Machine-learning estimates, not calculations

With ML-r2SCAN+rVV10, we obtain for the HfGe2(010)/CuGaSe2(110) interface (remark: this method failed a lab check: work of separation) a work of separation of 1.5 J/m².
With ML-r2SCAN+rVV10, we obtain for Im-3m Fe(111) on C2/m Ni3Sn4(001) a work of separation of 3.1 J/m².
Calculations on the MnIr(112)/Li2CeP2(10-11) interface with ML-r2SCAN+rVV10 (remark: this method failed a lab check: work of separation) yield a work of separation of 2.3 J/m².
Calculations on the TmAu(100)/Rb2TeCl6(100) interface with ML-r2SCAN+rVV10 (remark: this method failed a lab check: work of separation) yield a work of separation of 0.9 J/m².
With ML-r2SCAN+rVV10, we obtain for the AgYTe2(100)/LiCl(100) interface a work of separation of 0.2 J/m².
Calculations on the V2C(010)/TiGe2(010) interface with ML-r2SCAN+rVV10 yield a work of separation of 3.5 J/m².
Calculations on P4/mmm TiAlN2(001) [rock salt (100)] on Fd-3m LuRh2(110) with ML-r2SCAN+rVV10 yield a work of separation of 3.1 J/m².
Calculations on P6422 TaSi2(0001) on P4/nmm LaCuOS(001) with ML-r2SCAN+rVV10 (remark: this method failed a lab check: work of separation) yield a work of separation of 2.3 J/m².
Calculations on the NiO(100)/CuSbS2(100) interface with ML-r2SCAN+rVV10 yield a work of separation of 0.7 J/m².
With ML-r2SCAN+rVV10, we obtain for Re(0001) on Pd2Si(11−21) (remark: this method has passed no lab check, and failed one on pairs that react) a work of separation of 4.2 J/m².
Calculations on the bcc W(100)/Hf(10-10) interface with ML-r2SCAN+rVV10 yield a work of separation of 5.6 J/m².
Calculations on Ce(111) on Li3PO4(010) (lithiophosphate structure) with ML-r2SCAN+rVV10 (remark: this method failed a lab check: a work of adhesion's change between two substrates) yield a work of separation of 0.8 J/m².
Calculations on the LaRu2(110)/BaSb2O6(10-11) interface with ML-r2SCAN+rVV10 (remark: this method failed a lab check: work of separation) yield a work of separation of 2.5 J/m².
With ML-r2SCAN+rVV10, we obtain for the CoGa3(100)/MnPt(001) interface a work of separation of 3.4 J/m².
Calculations on the CoSi(100)/ZnCl2(100) interface with ML-r2SCAN+rVV10 (remark: this method failed a lab check: work of separation) yield a work of separation of 0.9 J/m².
With ML-r2SCAN+rVV10, we obtain for P-3m1 PtTe2(0001) on P21/m V2O5(001) (remark: this method failed a lab check: work of separation) a work of separation of 0.4 J/m².
Calculations on the Cu3Al(100)/NdAlO3(10-11) interface with ML-r2SCAN+rVV10 (remark: this method failed a lab check: work of separation) yield a work of separation of 1.1 J/m².
With ML-r2SCAN+rVV10, we obtain for Ru(0001) on CdF2(110) (fluorite structure) (remark: this method failed a lab check: a work of adhesion's change between two substrates) a work of separation of 1.4 J/m².
With ML-r2SCAN+rVV10, we obtain for the Nb(100)/RuB2(110) interface a work of separation of 4.7 J/m².
Calculations on the GdSb(100)/ZnTe(100) interface with ML-r2SCAN+rVV10 (remark: this method failed a lab check: work of separation) yield a work of separation of 1 J/m².
With ML-r2SCAN+rVV10, we obtain for the Gd2BiO2(001)/Ir2Si(010) interface a work of separation of 3.4 J/m².
With ML-r2SCAN+rVV10, we obtain for the Ir3Si4(100)/LaCuO3(01-12) interface a work of separation of 5.1 J/m².
With ML-r2SCAN+rVV10, we obtain for R-3m Pt3Te4(0001) on Pm-3m LaSn3(111) a work of separation of 0.9 J/m².
Calculations on the BaO2(110)/ZnSiN2(010) interface with ML-r2SCAN+rVV10 yield a work of separation of 0.8 J/m².